# Learned estimates of DFT results for materials that may not exist

[ML-r2SCAN] rhombohedral BaIr2Zn (space group R-3m, rhombohedral): modulus of elasticity in shear = 34.4 GPa
[ML-r2SCAN] hexagonal Sr2Ni3Be (space group P63/mmc, hexagonal): modulus of elasticity in shear = 24.5 GPa
[ML-r2SCAN+rVV10] monoclinic C5H8F4N2O (space group C2/c, monoclinic): modulus of elasticity in shear = 6.9 GPa
[ML-r2SCAN] tetragonal SrMgGaGe2 (space group I-4m2, tetragonal): modulus of elasticity in shear = 21.3 GPa
[ML-r2SCAN] tetragonal Ag2Th2N2SSe (space group P4mm, tetragonal): modulus of elasticity in shear = 41.6 GPa
[ML-r2SCAN] rhombohedral Ca2Ni2TeBi (space group R3m, rhombohedral): modulus of elasticity in shear = 33.9 GPa
[ML-r2SCAN] MnPt2Pd (space group I4/mmm): modulus of elasticity in shear = 79 GPa
[ML-r2SCAN] orthorhombic AgCaP (space group Pnma, orthorhombic): modulus of elasticity in shear = 39.9 GPa
[ML-r2SCAN] orthorhombic BaGa2Si2 (space group Pnma, orthorhombic): modulus of elasticity in shear = 42.4 GPa
[ML-r2SCAN] YCu2As2 (space group P-3m1): modulus of elasticity in shear = 28.4 GPa
[ML-r2SCAN] CaRu2Zn2B (space group P4/mmm): modulus of elasticity in shear = 68 GPa
[ML-r2SCAN] tetragonal ScTaPd6 (space group P4/mmm, tetragonal): modulus of elasticity in shear = 92 GPa